ML estimates (not simulated directly):

ML-DFT-r2SCAN run on B2SeTe2 (I41md) finished: phonon free energy at 100 K = 51.1 meV atom⁻¹
ML-DFT-r2SCAN run on orthorhombic IrZn2 (Cmme) finished: phonon free energy at 100 K = 22.9 meV atom⁻¹
ML-DFT-r2SCAN run on Sr2NpO5(OH) (P1) finished: phonon free energy at 100 K = 77.3 meV atom⁻¹
ML-DFT-r2SCAN run on TiGe2O6 (Pnnm) finished: phonon free energy at 100 K = 79.1 meV atom⁻¹